Estimates for ideal, clean interfaces

formula	method	remark	work of separation [J/m^2]
P42/mnm IrO2(100) on Pnma NdRhO3(100)	ML-estimated r2SCAN+rVV10	this method failed a lab check: work of separation	3.35
Pm-3m NbO(100) on I41/amd YPO4(110)	ML-estimated r2SCAN+rVV10	this method failed a lab check: work of separation	1.38
tetragonal SrGa4(112)/cubic PbS(110) junction	ML-estimated r2SCAN+rVV10	this method failed a lab check: work of separation	0.94
CsCl-type NdHg(110)/orthorhombic La2TiO5(001) junction	ML-estimated r2SCAN+rVV10	this method failed a lab check: work of separation	1.96
tetragonal Hf5Te4(110)/hexagonal Ru7B3(10-10) junction	ML-estimated r2SCAN+rVV10	-	2.61
orthorhombic BaMgF4(010)/rhombohedral LaSb5O12(10-14) junction	ML-estimated r2SCAN+rVV10	-	0.45
hexagonal BeO(10-10)/α-Mg3Sb2(0001) junction	ML-estimated r2SCAN+rVV10	-	1.03
cubic HfW2(111)/cubic NaCl(100) junction	ML-estimated r2SCAN+rVV10	this method failed a lab check: work of separation	0.6
orthorhombic ZrSi(001)/trigonal Tm2O2S(0001) junction	ML-estimated r2SCAN+rVV10	this method failed a lab check: work of separation	1.85
Ti(0001)/HfC(110) interface	ML-estimated r2SCAN+rVV10	this method has passed no lab check, and failed one on pairs that react	5.21
tetragonal Hf3Te2(001)/cubic Si(100) junction	ML-estimated r2SCAN+rVV10	this method failed a lab check: work of separation	1.36
orthorhombic Mo2C(111)/trigonal Ag2F(01-11) junction	ML-estimated r2SCAN+rVV10	-	2.67
cubic Ca(111)/cubic LaPb3(100) junction	ML-estimated r2SCAN+rVV10	-	1.58
rock-salt PaN(100)/hexagonal CdSe(10-10) junction	ML-estimated r2SCAN+rVV10	this method failed a lab check: work of separation	1.22
C15 YNi2(110)/orthorhombic HfSi2(010) junction	ML-estimated r2SCAN+rVV10	-	4.15
Fd-3m MgCu2(110) on R-3c Al2O3(01-12)	ML-estimated r2SCAN+rVV10	this method failed a lab check: work of separation	1.34
cubic Mg2Ge(111)/orthorhombic LaYO3(110) junction	ML-estimated r2SCAN+rVV10	-	1.17
I41md TaP(001) on F-43m SiGe(110)	ML-estimated r2SCAN+rVV10	this method failed a lab check: work of separation	4.19
Pmmn RuB2(100) on Fm-3m Li3Sb(111)	ML-estimated r2SCAN+rVV10	this method failed a lab check: work of separation	1.67
Pm-3m ScPt(110) on P6/mmm YCu5(11-21)	ML-estimated r2SCAN+rVV10	-	2.76
fcc Al(110)/tetragonal CdGeAs2(100) junction	ML-estimated r2SCAN+rVV10	this method failed a lab check: work of separation	1.15
WC-type MoP(10-11)/trigonal MgAl2C2(10-11) junction	ML-estimated r2SCAN+rVV10	this method failed a lab check: work of separation	1.66
tetragonal Pd4Se(001)/cubic Ir(100) junction	ML-estimated r2SCAN+rVV10	-	4.71
Ir(001)/ZrSi(210) interface	ML-estimated r2SCAN+rVV10	this method has passed no lab check, and failed one on pairs that react	5.15
orthorhombic Nb2B3(010)/γ′-Cu3Al(100) junction	ML-estimated r2SCAN+rVV10	-	3.73
orthorhombic Ba2ZnSb2(011)/rhombohedral Ga2O3(10-11) junction	ML-estimated r2SCAN+rVV10	-	1.38
tetragonal YSi2(001)/cubic InP(100) junction	ML-estimated r2SCAN+rVV10	this method failed a lab check: work of separation	1.71
tetragonal MnAl(001)/orthorhombic InS(100) junction	ML-estimated r2SCAN+rVV10	this method failed a lab check: work of separation	2.03
cubic K2SnCl6(110)/trirutile Bi2MgO6(110) junction	ML-estimated r2SCAN+rVV10	-	0.4
I4/mcm Mo2B(001) on Pnma Cr3C(011)	ML-estimated r2SCAN+rVV10	-	5.52
Pu2C3-type Y2C3(100)/hexagonal NbN(10-10) junction	ML-estimated r2SCAN+rVV10	-	2.04
I4/mmm Sm2O2Te(101) on R-3m MgAl2Se4(0001)	ML-estimated r2SCAN+rVV10	-	0.37